ML-DFT-r2SCAN gives Ti2V2Pt [Pm] a lowest plasmon energy ħω_pl of 12.3 eV. ML-r2SCAN+U+rVV10 gives Fe2GaBr8 [Cm] a magnetization M of 0.001 Bohr magnetons per atom. ML-r2SCAN+rVV10 predicts that La₆SbP₂Se₃ [No. 12] has a T_lum (film thickness 10 nm) of 63.0 %. ML-DFT-r2SCAN predicts that BaSr₂TiO₅ [No. 8] (for T = 300 K) has a lattice thermal conductivity at a grain size of 100 nm of 2.00 W/(m K). ML-r2SCAN shifted to the HSE06 gap predicts that Hf₂Pt₂SnTe [No. 122] has a n(E ⊥ c) at 589 nm of 5.14. ML-DFT-r2SCAN gives Sr2Pd2Al [Fdd2] an average volume per atom of 24.6 Å3/atom. ML-DFT-r2SCAN predicts that MgSr7 [Fm-3m] has a product of electrical resistivity ρ and carrier mean free path λ of 30.0 ×10⁻¹⁶ Ω m². ML-r2SCAN+rVV10 gives TaCu₂TeSe [No. 143] an rms band velocity at the Fermi level of 3.53 ×10⁵ m/s. ML-r2SCAN+U predicts that Sr2SO4 [I4/mmm] has a mn* parallel to the (001) plane of 0.65 mₑ. ML-DFT-r2SCAN gives Sr₂Sc₆O [No. 139] a density of states at the Fermi energy of 0.78 per eV per atom. ML-r2SCAN+U+rVV10 gives NaNiIrCl₆ [No. 149] an energy difference from the first conduction band to the next with the same spin of 0.02 eV. ML-r2SCAN+rVV10 gives Th₃Ga₄GeBi₃Te₃ [No. 5] a density of states at the Fermi energy of 0.165 per eV per atom.